Estimated by a model fitted to DFT

When a BAs (111)A/ε-GaSe (0001) junction is calculated with surrogate r²SCAN+rVV10, the separation work is 0.28 J m⁻².
We ran surrogate r²SCAN+rVV10 on a ZrSi2 (021)/AlInP2 (100) [zincblende (110)] junction (remark: this method failed a lab check: work of separation) and found that its separation work is 1.38 J m⁻².
We ran surrogate r²SCAN+rVV10 on a Nb3Se4 (10-10)/NaI (100) junction (remark: this method failed a lab check: work of separation) and found that its separation work is 0.53 J m⁻².
When a CaAg (010)/Pt (111) junction is calculated with surrogate r²SCAN+rVV10, the separation work is 3.1 J m⁻².
We ran surrogate r²SCAN+rVV10 on a Ta (110)/CaZn2P2 (10-11) junction (remark: this method failed a lab check: work of separation) and found that its separation work is 2.12 J m⁻².
When a Mg3Sb2 (0001)/Ca4As2O (101) junction is calculated with surrogate r²SCAN+rVV10, the separation work is 1.28 J m⁻².
We ran surrogate r²SCAN+rVV10 on a NbGa3 (001)/PtIn2 (111) junction and found that its separation work is 1.83 J m⁻².
We ran surrogate r²SCAN+rVV10 on Cmcm ZrSi2(010) on Fm-3m Rh(111) and found that its separation work is 5.42 J m⁻².
We ran surrogate r²SCAN+rVV10 on P63/mmc Mo2GaC(0001) on C2/c CaAl4O7(110) (remark: this method failed a lab check: work of separation) and found that its separation work is 2.17 J m⁻².
When P42/mnm MnF2(100) on F-43m CdTe(100) is calculated with surrogate r²SCAN+rVV10, the separation work is 0.33 J m⁻².
When P-31m Ta2N(10-10) on R-3m BaTiF6(01-12) is calculated with surrogate r²SCAN+rVV10 (remark: this method failed a lab check: work of separation), the separation work is 1.23 J m⁻².
When a Ni3P (110)/LiPb (11-20) junction is calculated with surrogate r²SCAN+rVV10, the separation work is 1.64 J m⁻².
When a CaAg (010)/ZrSiO4 (110) junction is calculated with surrogate r²SCAN+rVV10 (remark: this method failed a lab check: work of separation), the separation work is 1.06 J m⁻².
When a MoC (11-20)/ScTaO4 (010) junction is calculated with surrogate r²SCAN+rVV10 (remark: this method failed a lab check: work of separation), the separation work is 1.87 J m⁻².
We ran surrogate r²SCAN+rVV10 on an AlAs (110)/AgAlS2 (101) junction and found that its separation work is 0.71 J m⁻².
We ran surrogate r²SCAN+rVV10 on C2/m CoGe(100) on Ibam SiS2(110) (remark: this method failed a lab check: work of separation) and found that its separation work is 0.53 J m⁻².
When a HoMg (100)/HfSi (210) junction is calculated with surrogate r²SCAN+rVV10, the separation work is 2.53 J m⁻².
We ran surrogate r²SCAN+rVV10 on Y(0001) on Ni2B(101) (CuAl2 structure) (remark: this method has passed no lab check, and failed one on pairs that react) and found that its ideal work of separation (W_sep) is 4.21 J m⁻².
We ran surrogate r²SCAN+rVV10 on a HfTe2 (0001)/Th (111) junction and found that its separation work is 1.29 J m⁻².
When Cmcm HfSi2(010) on I41/a BaMoO4(001) is calculated with surrogate r²SCAN+rVV10 (remark: this method failed a lab check: work of separation), the separation work is 1.47 J m⁻².
When a Pd7Se4 (010)/TaAs (001) junction is calculated with surrogate r²SCAN+rVV10, the separation work is 3.51 J m⁻².
We ran surrogate r²SCAN+rVV10 on a hexagonal MoTe2 (0001)/KBr (110) junction and found that its separation work is 0.22 J m⁻².
We ran surrogate r²SCAN+rVV10 on a NbRu (111)/SrCaGe (100) junction (remark: this method failed a lab check: work of separation) and found that its separation work is 2.02 J m⁻².
We ran surrogate r²SCAN+rVV10 on P6/mmm YGa2(11-20) on P63/mmc Sr(0001) and found that its separation work is 1.98 J m⁻².
We ran surrogate r²SCAN+rVV10 on a fcc Co (111)/Be (0001) junction and found that its separation work is 4.54 J m⁻².
We ran surrogate r²SCAN+rVV10 on Pbcn W2C(101) on Fm-3m Li2Se(111) (remark: this method failed a lab check: work of separation) and found that its separation work is 1.35 J m⁻².
We ran surrogate r²SCAN+rVV10 on Fm-3m ThGe(100) on Fm-3m Al(110) and found that its separation work is 1.59 J m⁻².
When Pnma GeSe(001) on P213 RuGe(100) is calculated with surrogate r²SCAN+rVV10, the separation work is 1.34 J m⁻².
When I41/amd Zr9S2(001) on I4/mmm Ba2ZrS4(001) is calculated with surrogate r²SCAN+rVV10 (remark: this method failed a lab check: work of separation), the separation work is 1.53 J m⁻².
When a SnO2 (100)/RbLuS2 (10-11) junction is calculated with surrogate r²SCAN+rVV10, the separation work is 0.49 J m⁻².
We ran surrogate r²SCAN+rVV10 on an YSi (010)/trigonal SiO2 (10-10) junction (remark: this method failed a lab check: work of separation) and found that its separation work is 2.76 J m⁻².
We ran surrogate r²SCAN+rVV10 on P63/mmc Sm(0001) on P42/mnm CoGa3(100) and found that its separation work is 2.91 J m⁻².